Values estimated by a neural network for possibly hypothetical materials:

Formula, Functional, Remark, Electron injection barrier [eV]
P63/mmc PtSb(10-10) on P-4m2 HgCdTe2(001) [zincblende (100)], ML-r2SCAN+rVV10 with HSE06 band edges, this method failed a lab check, -0.02